Surrogate-model predictions

orthorhombic YSi(001) with an orthorhombic V3B4(001) overlayer | ML-predicted r²SCAN+rVV10 | interfacial work of separation 3.26 J/m^2
Cmc21 WP2(010) on P63/mmc Ti2AlN(0001) | ML-predicted r²SCAN+rVV10 | interfacial work of separation 3.53 J/m^2
fcc Co(111) with a cubic ErSb(100) overlayer | ML-predicted r²SCAN+rVV10 | interfacial work of separation 2.38 J/m^2
cubic SrTiO3(100) with a cubic BaS(100) overlayer | ML-predicted r²SCAN+rVV10 | interfacial work of separation 0.72 J/m^2
monoclinic YTaO4(001) with a hexagonal Ti2InN(0001) overlayer | ML-predicted r²SCAN+rVV10 (remark: this method failed a lab check: work of separation) | interfacial work of separation 2.59 J/m^2
cubic InP(100) with a tetragonal PrOCl(001) overlayer | ML-predicted r²SCAN+rVV10 | interfacial work of separation 0.58 J/m^2
Fd-3m LiGa(100) on Fm-3m NaI(110) | ML-predicted r²SCAN+rVV10 (remark: this method failed a lab check: work of separation) | interfacial work of separation 0.37 J/m^2
rhombohedral SrSn2As2(0001) with a cubic DyH2(111) overlayer | ML-predicted r²SCAN+rVV10 | interfacial work of separation 0.84 J/m^2
B20 PdGa(100) with a hexagonal TiSe(10-10) overlayer | ML-predicted r²SCAN+rVV10 | interfacial work of separation 1.22 J/m^2
Ni(001) on top of W-terminated WC(0001) (tungsten carbide structure) | ML-predicted r²SCAN+rVV10 (remark: this method has passed no lab check, and failed one on pairs that react) | interfacial work of separation 5.71 J/m^2
α-Pt2Si(101) with an orthorhombic CrB(111) overlayer | ML-predicted r²SCAN+rVV10 | interfacial work of separation 2.89 J/m^2
orthorhombic SrSn(111) with a hexagonal ZrNi3(10-10) overlayer | ML-predicted r²SCAN+rVV10 | interfacial work of separation 2.35 J/m^2